Rough figures, taken from calculations and perturbed at random

According to approximate HSE06, one Si atom in place of a host C atom immediately neighbouring a vacancy left by a missing C atom in 4H-SiC in P63mc (remark: Si_C–v_C can rearrange into a lower defect) has a thermodynamic charge transition level (0/-1) from the valence band of 2.96 eV.
According to approximate HSE06, the Y_Zr substitutional defect as a nearest neighbour of one C atom in place of a host O atom in monoclinic ZrO2 has a E(-1/-3) − E_VBM of 3.03 eV.
At the approximate HSE06 level, the B_Ga-V_Ga complex in wurtzite GaN in P63mc (remark: B_Ga–v_Ga can rearrange into a lower defect) shows a (-2/-3) level measured from the valence band maximum of 2.58 eV.
At the approximate HSE06 level, F on O's site next to P on Si's site in sinoite (Si2N2O) shows a transition level above valence band (+2/+1) of 1.83 eV.
At the approximate HSE06 level, Ti occupying one Hf site adjacent to Al at a site normally held by Si in hafnon, HfSiO4 shows a transition level above valence band (+1/0) of 0.24 eV.
According to approximate HSE06, the C_N-V_N pair in wurtzite AlN in P63mc (remark: at or just beyond a band edge in HSE06) has a transition level for -2/-3 relative to the VBM of 6.39 eV.
At the approximate HSE06 level, a vacancy on the Sb site in zinc-blende GaSb (remark: v_Sb(-1) can rearrange into a lower defect; v_Sb can rearrange into a lower defect) shows a thermodynamic charge transition level (+1/-1) from the valence band of 0.72 eV.
At the approximate HSE06 level, a H atom at an interstitial site paired with an O_i interstitial in cubic Y2O3 shows a position of the +2/+1 level above the VBM of 0.71 eV.
According to approximate HSE06, the 1NN complex of one Ge atom in place of a host In atom with Mg at a site normally held by In in bixbyite In2O3 has a ε(+1/0) referenced to the valence band edge of 0.61 eV.
According to approximate HSE06, substitutional N on the O site in the first coordination shell of the N_O substitutional defect in rhombohedral perovskite LaAlO3 has a E(+1/0) − E_VBM of 2.55 eV.
At the approximate HSE06 level, a nearest-neighbor pair of a vacant Ti site and a Nb_Ti substitution in tetragonal SrTiO3 in I4/mcm (remark: sensitive to the host's soft mode; the perfect host can distort, which the reference lacks; the host may rearrange around Nb_Ti–v_Ti(+1); Nb_Ti–v_Ti can rearrange into a lower defect) shows a location of ε(+1/-3) above the valence band edge of 1.04 eV.
At the approximate HSE06 level, a complex of In on the Ga site and an extra, interstitial O atom in β-Ga2O3 in C2/m shows a ε(0/-2) − E_V of 3.36 eV.
According to approximate HSE06, Si on N's site next to interstitial H in beta-Si3N4 has a thermodynamic charge transition level (0/-2) from the valence band of 5.06 eV.
At the approximate HSE06 level, a Zn atom occupying a Si site beside Zn on the Si site in silicon shows an energy of the -1/-2 transition above the valence band top of 0.79 eV.
At the approximate HSE06 level, a Mg_C substitution in C in Fd-3m shows a location of ε(+1/0) above the valence band edge of 1.42 eV.
According to approximate HSE06, In on Cd's site next to a vacancy of Cd in sphalerite-type CdTe has a ε(+1/-1) − E_V of -0.17 eV.